Surrogate-model predictions

compound & space group & case & theory & remark & result \\
\hline
HfZrO4 & Pc & P in place of one O atom paired with Sc substituting for Hf, an ordered alloy & surrogate HSE06 & - & binding energy (positive if they attract) (P_O(+1) + Sc_Hf(-1) → P_O–Sc_Hf(0)) 0.5 eV \\
bixbyite In2O3 & Ia-3 & Ni substituting for In beside a Ca atom occupying an In site & ML-predicted HSE06 & - & binding energy (attraction positive) for Ca_In(0) + Ni_In(+1) → Ca_In–Ni_In(+1) 0.72 eV \\
4H-SiC & - & complex of the Se_C substitutional defect and S occupying one C site at nearest-neighbour separation & estimated HSE06 & - & binding energy for S_C(+1) + Se_C(0) → S_C–Se_C(+1) 0.21 eV \\
zinc-blende ZnS & - & Na on Zn's site next to interstitial C & ML-HSE06 & - & binding energy at E_F = the valence band's top 1.46 eV \\
monoclinic Ga2O3 & - & nearest-neighbour configuration of a single N interstitial and Zr occupying one Ga site & ML-estimated HSE06 & - & fixed-charge binding energy for Zr_Ga(+1) + N_i(-1) → Zr_Ga–N_i(0) 1.06 eV \\
C & Fd-3m & Co migration by the interstitial mechanism, diamond-cubic, charge +2 & ML-r2SCAN & - & migration barrier 1 eV \\
hafnon, HfSiO4 & - & complex of P at a Si site and a C_i interstitial & ML-predicted HSE06 & shallow levels aren't counted & -1/-3 thermodynamic level (from VBM) 6.04 eV \\
HfO2 & Pca21 & single N atom replacing O with one Li atom in an interstitial position as its nearest neighbour & ML-estimated HSE06 & - & binding energy (attraction positive) for N_O(+3) + Li_i(+1) → N_O–Li_i(+4) -0.3 eV \\
TiO2 & I41/amd & Co interstitial, q = 0, anatase & ML-r2SCAN & - & hopping barrier for long-range diffusion 0.79 eV \\
rutile GeO2 & - & As substituting for Ge next to a Zn atom occupying a Ge site & ML-HSE06 & shallow levels aren't counted & 0/-1 charge-state transition energy above the VBM 0.9 eV \\
wurtzite AlN & - & one Be atom in place of a host Al atom directly beside interstitial Co & ML-estimated HSE06 & - & energy lowering upon pairing, Be_Al(-1) + Co_i(+2) → Be_Al–Co_i(+1) 2.03 eV \\
silicon & - & one Ag atom in place of a host Si atom adjacent to the Si monovacancy & estimated HSE06 & shallow levels aren't counted & (0/-1) level measured from the valence band maximum 0.41 eV \\
bulk 2H-MoS2 & - & nearest-neighbor pair of Zr on the Mo site and N on the S site & ML-HSE06 & - & reaction energy gain for N_S(0) + Zr_Mo(-2) + h⁺ → N_S–Zr_Mo(-1) 0.62 eV \\
tetragonal SrTiO3 & - & nearest-neighbor pair of Be replacing a Sr atom and substitutional Al on the Sr sublattice & ML-HSE06 & shallow levels aren't counted & transition level above valence band (+1/-1) 3.38 eV \\
zinc-blende InP & - & Ga_P substitution next to an oxygen atom at an interstitial site & ML-HSE06 & - & binding energy (attraction positive) for Ga_P(-1) + O_i(0) → Ga_P–O_i(-1) 0.27 eV \\
SiO2 & P3221 & tellurium migration by the interstitial mechanism, α-quartz, charge +2 & ML-predicted HSE06 & - & migration barrier 0.56 eV \\
zinc-blende GaAs & F-43m & Hf_Ga-Hf_Ga pair & ML-estimated HSE06 & - & binding energy in the neutral charge state -0.12 eV \\
cubic Sc2O3 & - & Ge on the Sc sublattice directly beside an extra N atom between lattice sites & surrogate HSE06 & shallow levels aren't counted & 0/-1 thermodynamic level (from VBM) 3.88 eV \\
beta-Si3N4 & P63/m & Al on Si's site next to Be on Si's site & estimated HSE06 & shallow levels aren't counted & transition level above valence band (0/-1) 0.58 eV \\
ZnTe & F-43m & nearest-neighbor pair of interstitial Li and B at a Zn site & ML-predicted HSE06 & - & binding energy associated with B_Zn(-1) + Li_i(+1) → B_Zn–Li_i(0) 0.66 eV \\
ZrO2 & P42/nmc & interstitial Si with charge -2, tetragonal & surrogate r2SCAN & - & diffusion barrier 1.33 eV \\
Ru & - & vacancy-mediated As_Ru (V_Ru partner), hcp & ML-estimated r2SCAN & - & long-range migration barrier 1.98 eV \\
InGaZnO4 & P2/m & nearest-neighbour configuration of a single Si atom replacing Ga and La occupying one Ga site, an ordered alloy & ML-predicted HSE06 & shallow levels aren't counted & ε(+2/+1) − E_V 0.12 eV \\
wurtzite ZnO & - & Ge_Zn-Li_i complex & ML-HSE06 & shallow levels aren't counted & transition level above valence band (+3/+1) 1.89 eV \\